Surrogate-model predictions for materials that may not exist (not calculations)

a Sr3V2O8(0001) [R-3m]/ZnS(10-10) [P6_3mc] junction was studied in ML-r2SCAN+rVV10 (remark: this method failed a lab check), where its interface separation energy equals 0.76 J m⁻².